## orthorhombic Ca$_{2}$HgP$_{2}$ in Cmc2$_{1}$
ML-HSE results
ε$_{∞}$: 9